Surrogate-model predictions

We ran surrogate HSE06 on Be at an interstitial site and a single H interstitial side by side in cubic diamond (C) and found that its binding energy (Fermi level at the valence band's top) is -0.18 eV.
When the 1NN complex of one K atom in place of a host Zr atom with an interstitial Be atom in baddeleyite (ZrO2) is calculated with estimated HSE06, the binding energy (attraction positive) for K_Zr(-1) + Be_i(+2) → K_Zr–Be_i(+1) is 0.9 eV.
When As at an O site paired with a La_Hf substitution in monoclinic HfO2 is calculated with ML-estimated HSE06, the energy released by the reaction As_O(+7) + La_Hf(-1) → As_O–La_Hf(+6) is 1.85 eV.
We ran ML-HSE06 on the Al_B-W_B pair in h-BN in P63/mmc and found that its energy released by the reaction Al_B(0) + W_B(+1) → Al_B–W_B(+1) is 0.45 eV.
We ran surrogate HSE06 on the V_O-F_i complex in bixbyite In2O3 in Ia-3 and found that its charge-neutral pair binding energy is 3.04 eV.
We ran estimated HSE06 on Ge on Al's site next to Sc on Al's site in alpha-Al2O3 and found that its complex binding energy for total charge +1 is 0.13 eV.
We ran estimated HSE06 on the Ge_Si-H_i complex in 4H-SiC and found that its binding energy (positive if they attract) (Ge_Si(0) + H_i(-1) → Ge_Si–H_i(-1)) is -0.02 eV.
When the nearest-neighbour configuration of the F-on-P substitution and the Mg-on-In substitution in zinc-blende InP in F-43m is calculated with surrogate HSE06, the pair binding energy (F_P(0) + Mg_In(-1) → F_P–Mg_In(-1)) is 0.69 eV.
We ran ML-HSE06 on Y on Ga's site next to a vacancy of Ga in wurtzite GaN in P63mc and found that its binding energy of the pair in charge state -3 is 0.57 eV.
We ran ML-predicted HSE06 on one Ni atom in an interstitial position next to one C atom in an interstitial position in β-Ga2O3 and found that its binding energy of the complex formed via C_i(+1) + Ni_i(+2) → C_i–Ni_i(+3) is -0.63 eV.
When tin at a silicon site beside barium substituting for silicon in alpha-quartz SiO2 in P3221 is calculated with surrogate HSE06, the charge-neutral pair binding energy is 0.86 eV.
We ran surrogate HSE06 on an interstitial Cl atom with a single Co interstitial as its nearest neighbour in diamond cubic Si and found that its binding energy (positive if they attract) (Fermi level at mid-gap) is 0.01 eV.
We ran ML-predicted HSE06 on a Zn_i interstitial beside O in place of one Zn atom in wurtzite ZnO and found that its stabilization energy of the pair in O_Zn(-1) + Zn_i(+2) → O_Zn–Zn_i(+1) is 3.4 eV.
When S on O's site next to interstitial C in Hf0.5Zr0.5O2 in hafnia's polar orthorhombic form, with Hf and Zr in alternate (001) planes is calculated with ML-predicted HSE06, the binding energy (positive if they attract) (S_O(0) + C_i(+4) → S_O–C_i(+4)) is 0.74 eV.
We ran ML-predicted HSE06 on C on S's site next to Si on W's site in 2H-WS2 in P63/mmc and found that its binding energy of the 0 complex is 0.51 eV.